# Values estimated by a neural network for materials that may not exist (not first-principles results)

When orthorhombic BaWO<sub>3</sub>F<sub>2</sub> in Cmcm is calculated with ML-r2SCAN+U, the shear elastic modulus is 30.3 GPa.

When tetragonal Rb<sub>5</sub>MnZrNbO<sub>5</sub>F<sub>6</sub> in P4 is calculated with ML-PBEsol+U, the low-frequency dielectric constant is 34.3.

We ran ML-r²SCAN on the (0 1 0) face of orthorhombic Sc<sub>3</sub>Ni<sub>2</sub>Al<sub>4</sub> in Cmcm and found that its specific surface energy is 1.56 J/m².

When monoclinic Y<sub>6</sub>BaSb<sub>2</sub>Te<sub>3</sub> in C2/m is calculated with ML-r2SCAN+rVV10, the unscreened plasma frequency is 3.01 eV.

When LaHf2Pt2 in I4/mmm is calculated with ML-r²SCAN, the ΔH<sub>f</sub> is -1.02 eV/atom.

When orthorhombic VPd<sub>6</sub>Sr<sub>5</sub> in Cmmm is calculated with ML-r²SCAN, the estimated VBM–CBM gap is 0.00 eV.

We ran ML-r2SCAN+rVV10 on glassy B<sub>39</sub>C<sub>9</sub>H<sub>16</sub>N<sub>36</sub> (density 1.580 g/cm³) (remark: a learned potential made the glass) and found that its Young's modulus is 86 GPa.

We ran ML-r2SCAN+rVV10 on As7H9Te in C2/c and found that its valence-band hole effective mass is 1.84 m_0.